Rough figures, taken from calculations and perturbed at random.

[approximate DFT-HSE06] The binding energy E_b (neutral defects, isolated defects minus complex) for As on N's site next to interstitial Be in wurtzite GaN (P63mc) (remark: the host may rearrange around As_N–Be_i(0)) is about 1.20 eV.
Property: binding energy E_b (neutral defects, isolated defects minus complex); system: a Ge-on-Ga substitution neighboring a Ga monovacancy in monoclinic Ga₂O₃ (remark: v_Ga can rearrange into a lower defect); approximate DFT-HSE06 value: 2.87 eV.
The value we adopt for the approximate DFT-HSE06 binding energy E_b (neutral defects, isolated defects minus complex) of a Si monovacancy neighboring a H interstitial defect in zincblende SiGe (ordered alloy) is about 2.65 eV.
Property: binding energy E_b (neutral defects, isolated defects minus complex); system: Hf on Si's site next to P on Si's site in β-Si3N4 (P63/m); approximate DFT-HSE06 value: 0.92 eV.
This section concerns an In-on-Hf substitution neighboring an Y-on-Hf substitution in baddeleyite-type HfO₂ (remark: the host may rearrange around In_Hf–Y_Hf(0)), whose binding energy E_b (neutral defects, isolated defects minus complex) in approximate DFT-HSE06 is 0.9 eV.
For a Be-on-Ga substitution neighboring a Li-on-Ga substitution in hexagonal GaN (remark: the host may rearrange around Be_Ga–Li_Ga(0)), the approximate DFT-HSE06 binding energy E_b (neutral defects, isolated defects minus complex) is 1.0 eV.
Method: approximate DFT-HSE06; property: binding energy E_b (neutral defects, isolated defects minus complex); structure: a C-on-P substitution neighboring a P monovacancy in ZB InP; value: about 1.8 eV.
System: an In-on-Ga substitution neighboring a Te-on-As substitution in zincblende GaAs (F4̄3m); functional: approximate DFT-HSE06; binding energy E_b (neutral defects, isolated defects minus complex): 0.0 eV.
The short answer is that the approximate DFT-HSE06 binding energy E_b (neutral defects, isolated defects minus complex) for Ge on a lattice site neighboring a C interstitial defect in diamond cubic Si (Fd3̄m) is about 0.2 eV.
Density functional theory with approximate DFT-HSE06 puts the binding energy E_b (neutral defects, isolated defects minus complex) for As on Si's site next to Ga on Si's site in diamond cubic Si (Fd-3m) at about 2.60 eV.
